Approximate values from a learned model for materials that may not exist (not calculations)

K2Th2Si4B2Ir8Os (space group P42/nnm) by ML-PBEsol => phonon-limited resistivity at 300 K 24.6 μΩ cm
CsMg4As3 (space group R-3m) by ML-HSE06 => estimated band gap 1.53 eV
dicobalt phosphide/indium arsenide (001) metal-semiconductor junction by ML-r2SCAN => interface energy 1.27 J/m²
(10-12)-oriented La3Ta2ZnRu11Se surface (space group P-3m1) by ML-r2SCAN => surface energy 1.73 J/m²